Estimates, from a fitted model

# ML-estimated forbidden gap [eV]; ML-estimated Debye temperature [K]; ML-estimated formation enthalpy per atom [eV/atom]; ML-estimated hardness [GPa]; ML-estimated high-frequency dielectric constant
Li4ZnAs2: 1.6, 370, -0.69, 3.46, 7.3
Mg5B3O9Cl: 6.3, 646, -2.92, 6.8, 2.63
RbAlI4: 4.3, 101, -1.17, 0.56, 3.30
Li3Nb3BN7: 2.4, 562, -1.06, 10.7, 6.8
Ag2InAlO4: 2.6, 360, -1.72, 6.0, 4.91
In2NiSe4: 1.0, 184, -0.56, 2.03, 8.5
ZnIn1.2Al0.8Se4: 2.4, 230, -0.84, 2.46, 6.2
Na0.85Li0.15F [Fm-3m]: 10.9, 493, -3.01, 0.79, 1.76